# Surrogate-model predictions for known or invented materials (not first-principles results)

ML-r2SCAN+rVV10 with HSE06 band edges run on monolayer PtSe2 on Cr(110) (remark: this method failed a lab check) finished: Schottky barrier Φn = 1.24 eV
ML-r2SCAN+rVV10 with HSE06 band edges run on ZrNCl monolayer/Ag(110) interface (remark: this method failed a lab check) finished: Schottky barrier Φn = 0.08 eV
ML-r2SCAN+rVV10 with HSE06 band edges run on ZrSe2 monolayer/TaSe2 interface (remark: this method failed a lab check) finished: Schottky barrier Φn = 0.64 eV
ML-r2SCAN+rVV10 with HSE06 band edges run on MoTe2 monolayer/Sc(10-10) interface (remark: this method failed a lab check) finished: Schottky barrier Φn = 0.76 eV
ML-r2SCAN+rVV10 with HSE06 band edges run on MoSi2N4 monolayer/Sc(10-10) interface (remark: this method failed a lab check) finished: Schottky barrier Φn = -0.13 eV
ML-r2SCAN+rVV10 with HSE06 band edges run on monolayer GeS on ZrSiSe (remark: this method failed a lab check) finished: Schottky barrier Φn = 1.69 eV
ML-r2SCAN+rVV10 with HSE06 band edges run on WSi2N4 monolayer/NiSi2(111) interface (remark: this method failed a lab check) finished: Schottky barrier Φn = 1.47 eV
ML-r2SCAN+rVV10 with HSE06 band edges run on antimonene monolayer/NiSi2(111) interface (remark: this method failed a lab check) finished: Schottky barrier Φn = 0.89 eV